Estimates for ideal, clean interfaces

Q: What does ML-estimated r²SCAN+rVV10 give for hexagonal WC(10-10)/tetragonal Zr$_2$Si(001)?
A: The work of separation is 5.2 J/m^2.